Surrogate-model predictions

| formula | theory | remark | result |
|---|---|---|---|
| fcc Au (111)/tetragonal Ta5Si3 (110) interface | surrogate r2SCAN+rVV10 | - | separation work 3.5 J m⁻² |
| interface between Ag (111) and IrSi (011) | surrogate r2SCAN+rVV10 | this method has passed no lab check, and failed one on pairs that react | ideal work of separation (W_sep) 2.2 J m⁻² |
| ferroelectric orthorhombic HfO2 (100)/cubic K2PtCl6 (100) interface | surrogate r2SCAN+rVV10 | - | separation work 0.3 J m⁻² |
| TiN(001) on Pd2Si(10−11) (Fe2P structure) | surrogate r2SCAN+rVV10 | this method has passed no lab check, and failed one on pairs that react | ideal work of separation (W_sep) 1.6 J m⁻² |
| ferroelectric orthorhombic ZrO2 (100)/rhombohedral MnTiO3 (10-14) interface | surrogate r2SCAN+rVV10 | - | separation work 1.8 J m⁻² |
| tetragonal TiH2 (112)/δ-NbN (100) interface | surrogate r2SCAN+rVV10 | - | separation work 2.6 J m⁻² |
| hexagonal Zr (10-11)/cubic CeO2 (111) interface | surrogate r2SCAN+rVV10 | this method failed a lab check: work of separation | separation work 3.2 J m⁻² |
| Zr(0001) on Al-ended Nb2AlC(0001) (211 MAX structure) | surrogate r2SCAN+rVV10 | this method has passed no lab check, and failed one on pairs that react | ideal work of separation (W_sep) 3.7 J m⁻² |
| perovskite GdScO3 (110)/cubic Ba2MgWO6 (111) interface | surrogate r2SCAN+rVV10 | - | separation work 1.7 J m⁻² |
| body-centered tetragonal In (001)/cubic CoSi2 (111) interface | surrogate r2SCAN+rVV10 | - | separation work 1.8 J m⁻² |
| Li(110) on ZnF2(110) (rutile structure) | surrogate r2SCAN+rVV10 | this method failed a lab check: a work of adhesion's change between two substrates | ideal work of separation (W_sep) 2.3 J m⁻² |
| Fm-3m Rh2P(100) on P4/mmm MnIr(101) | surrogate r2SCAN+rVV10 | - | separation work 4.6 J m⁻² |
| C2/m Pt3Si(11-1) on P63/mmc MoSe2(0001) | surrogate r2SCAN+rVV10 | this method failed a lab check: work of separation | separation work 1.2 J m⁻² |
| R-3m PtCoO2(11-20) on Pnma Ca2Ge(100) | surrogate r2SCAN+rVV10 | this method failed a lab check: work of separation | separation work 2.5 J m⁻² |
| c-BN (110)/cubic CdTe (100) interface | surrogate r2SCAN+rVV10 | - | separation work 0.3 J m⁻² |
| tetragonal NbPd3 (001)/orthorhombic YSi (111) interface | surrogate r2SCAN+rVV10 | - | separation work 3.4 J m⁻² |
| orthorhombic Ag2O3 (010)/cubic Cs2PtCl6 (110) interface | surrogate r2SCAN+rVV10 | - | separation work 0.5 J m⁻² |
| interface between CuPd (110) and LiF (110) | surrogate r2SCAN+rVV10 | this method failed a lab check: a work of adhesion's change between two substrates | ideal work of separation (W_sep) 0.7 J m⁻² |
| orthorhombic YSi (001)/orthorhombic AgCuS (100) interface | surrogate r2SCAN+rVV10 | this method failed a lab check: work of separation | separation work 2 J m⁻² |
| Fdd2 Y3Ge5(011) on Pm-3m AuZn(100) | surrogate r2SCAN+rVV10 | - | separation work 2 J m⁻² |
| hexagonal Cr2AlC (10-10)/hexagonal LaGa2 (10-12) interface | surrogate r2SCAN+rVV10 | - | separation work 2 J m⁻² |
| hexagonal BN (0001)/tetragonal BaTe3 (100) interface | surrogate r2SCAN+rVV10 | - | separation work 0.2 J m⁻² |
| tetragonal CoSn2 (100)/hexagonal Nb2GaC (0001) interface | surrogate r2SCAN+rVV10 | - | separation work 3.1 J m⁻² |
| P-3m1 MgCl2(0001) on 4H SiC(0001)B | surrogate r2SCAN+rVV10 | - | separation work 0.3 J m⁻² |
| MAX-phase Ti2GaN (10-11)/cubic LaSe (100) interface | surrogate r2SCAN+rVV10 | - | separation work 1.5 J m⁻² |
| fcc Al (110)/hexagonal TaB2 (10-11) interface | surrogate r2SCAN+rVV10 | - | separation work 2.1 J m⁻² |
| hexagonal NbAu2 (10-10)/tetragonal NbAs (001) interface | surrogate r2SCAN+rVV10 | - | separation work 4.7 J m⁻² |
| Fm-3m NiSi2(111) on Pm-3m ScRh3(100) | surrogate r2SCAN+rVV10 | - | separation work 4.6 J m⁻² |
| interface between Sc (0001) and YTaO4 (010) | surrogate r2SCAN+rVV10 | this method failed a lab check: a work of adhesion's change between two substrates | ideal work of separation (W_sep) 1.7 J m⁻² |
| interface between V (110) and ZrC (110) | surrogate r2SCAN+rVV10 | this method has passed no lab check, and failed one on pairs that react | ideal work of separation (W_sep) 5 J m⁻² |
| P4/mmm TiAl(110) on Pm-3m FeRh(100) | surrogate r2SCAN+rVV10 | - | separation work 3.7 J m⁻² |
| P-3m1 SrMg2Sb2(0001) on F-43m GaAs(100) | surrogate r2SCAN+rVV10 | - | separation work 0.9 J m⁻² |